Formula; Space group; Method; Static dielectric constant
potassium lead chloride (KPb2Cl5); I4/mcm; ML-r2SCAN and r2SCAN+rVV10; 27.5